Within ML-r²SCAN with HSE06 band edges, ScPd/N-terminated diamond(111) (remark: this method failed a lab check) is found to have an electron barrier height of 1.25 eV.